Values estimated by a neural network for known or invented materials.

SrInAuSe3 (P21/m) by ML-r2SCAN+rVV10 -> interband imaginary permittivity ε″ at 3 eV 7.7
MgCu9Al2 (R-3m) by ML-DFT-r2SCAN -> interband imaginary permittivity ε″ at 3 eV 9
BaLaZn10 (No. 47) by ML-DFT-r2SCAN -> interband imaginary permittivity ε″ at 3 eV 12
Ag2Hf3Mg7 (No. 166) by ML-DFT-r2SCAN -> interband imaginary permittivity ε″ at 3 eV 11
Ba2AuSc16 (R3m) by ML-DFT-r2SCAN -> interband imaginary permittivity ε″ at 3 eV 9
AgCdNiP (No. 129) by ML-DFT-r2SCAN -> interband imaginary permittivity ε″ at 3 eV 10
Ag6MgZn5 (No. 12) by ML-DFT-r2SCAN -> interband imaginary permittivity ε″ at 3 eV 10
Ca3Cu4Ti7 (No. 12) by ML-DFT-r2SCAN -> interband imaginary permittivity ε″ at 3 eV 11